Estimates for ideal, clean interfaces

## RhSi(110)/BP(110) stack
ML-estimated r2SCAN+rVV10 results
remark: this method failed a lab check: work of separation
separation work: 2.3 J m⁻²

## BeO(10-10)/RbMnF3(100) stack
ML-estimated r2SCAN+rVV10 results
separation work: 1.3 J m⁻²

## HfSiS(001)/CrO2(100) stack
ML-estimated r2SCAN+rVV10 results
separation work: 0.6 J m⁻²

## MgAu(111)/Mg4Nb2O9(0001) stack
ML-estimated r2SCAN+rVV10 results
remark: this method failed a lab check: work of separation
separation work: 1.2 J m⁻²

## CuAu(101)/ZrAl3(001) stack
ML-estimated r2SCAN+rVV10 results
separation work: 3 J m⁻²

## P63/mmc Co(10-11) on P63/mmc V2GaC(0001)
ML-estimated r2SCAN+rVV10 results
separation work: 5.3 J m⁻²

## TbZn(111)/fcc Co(111) stack
ML-estimated r2SCAN+rVV10 results
separation work: 3.3 J m⁻²

## FeRh(110)/As2O5(100) stack
ML-estimated r2SCAN+rVV10 results
remark: this method failed a lab check: work of separation
separation work: 2.8 J m⁻²

## Fm-3m YP(100) on I4/mmm KrF2(101)
ML-estimated r2SCAN+rVV10 results
remark: this method failed a lab check: work of separation
separation work: 4.4 J m⁻²

## I4/mcm W5Si3(110) on P-6m2 ZrTe(11-20)
ML-estimated r2SCAN+rVV10 results
separation work: 2.6 J m⁻²

## P63/mmc Ti3Al(10-10) on Fm-3m Al(100)
ML-estimated r2SCAN+rVV10 results
separation work: 3.5 J m⁻²

## Ir3Si(101)/Cu3Au(111) stack
ML-estimated r2SCAN+rVV10 results
separation work: 3.8 J m⁻²

## Pnnm Ti2Se(110) on Fm-3m Co2MnSi(110)
ML-estimated r2SCAN+rVV10 results
separation work: 3.3 J m⁻²

## PrCd(111)/PbSb2O6(11-20) stack
ML-estimated r2SCAN+rVV10 results
remark: this method failed a lab check: work of separation
separation work: 3.7 J m⁻²

## LaSb(100)/Tm2O2S(0001) stack
ML-estimated r2SCAN+rVV10 results
remark: this method failed a lab check: work of separation
separation work: 0.9 J m⁻²

## LaPt2(111)/YMg(111) stack
ML-estimated r2SCAN+rVV10 results
separation work: 3.1 J m⁻²